Q: What does ML-r2SCAN+rVV10 give for amorphous Hf72Sc28 oxide (remark: a learned potential made the glass)?
A: The density is 8.14 g/cm³.

Task: estimate the ML-r2SCAN+rVV10 result for a-ZrO2-Li2O-HfO2 (molar ratio 65.4:25.8:8.8) (remark: a learned potential made the glass).
Answer: density 4.99 g/cm³

Task: estimate the ML-r2SCAN+rVV10 result for a-ZnO-TeO2 (molar ratio 61:39) (remark: a learned potential made the glass).
Answer: density 5.57 g/cm³

Task: estimate the ML-r2SCAN+rVV10 result for a-ZnO-TeO2-Ga2O3 (molar ratio 60.7:27:12.4) (remark: a learned potential made the glass).
Answer: density 5.46 g/cm³

Task: estimate the ML-r2SCAN result for a-Nb73B15Ti12 (remark: a learned potential made the glass).
Answer: density 7.49 g/cm³

Task: estimate the ML-r2SCAN result for a-Zr49La22B22Nb7 (remark: a learned potential made the glass).
Answer: density 6.29 g/cm³

Task: estimate the ML-r2SCAN+rVV10 result for amorphous Ge18As11P71 (remark: a learned potential made the glass).
Answer: density 3.22 g/cm³

Task: estimate the ML-r2SCAN+rVV10 result for a-Hf0.86Al0.11Mg0.03O1.35N0.38 (remark: a learned potential made the glass).
Answer: density 9.15 g/cm³